Estimates for ideal, clean interfaces

Crystal	Theory	Remark	Interface separation energy [J/m²]
I41md TaP(101) on P-3m1 Sm2O2S(01-11)	surrogate r2SCAN+rVV10	this method failed a lab check: work of separation	1.4
cubic RuAl(110)/L12 NbRh3(100)	surrogate r2SCAN+rVV10	-	5
tetragonal ZnCN2(110)/monoclinic ZnWO4(010)	surrogate r2SCAN+rVV10	-	0.6
hexagonal Zr(0001)/WC-type ZrTe(11-20)	surrogate r2SCAN+rVV10	-	2.4
P63/mmc Nb2GaC(0001) on Pm-3m ScAl3(110)	surrogate r2SCAN+rVV10	-	3.5
fcc Cu(100)/cubic V3Sn(111)	surrogate r2SCAN+rVV10	-	3.4
orthorhombic Ir2Si(001)/cubic SrHg(100)	surrogate r2SCAN+rVV10	-	2.9
I4/mmm Mn3Ga(001) on I-4 Cu2ZnSnS4(100)	surrogate r2SCAN+rVV10	this method failed a lab check: work of separation	2.3
orthorhombic PdGe(101)/spinel ZnCr2O4(110)	surrogate r2SCAN+rVV10	this method failed a lab check: work of separation	1.6
WC-type MoP(10-10)/C15 LuIr2(100)	surrogate r2SCAN+rVV10	-	3.8
tetragonal LaCuOS(001)/defect chalcopyrite ZnAl2Te4(100)	surrogate r2SCAN+rVV10	-	0.5
hexagonal CuS(0001)/rock-salt KF(100)	surrogate r2SCAN+rVV10	this method failed a lab check: work of separation	0.4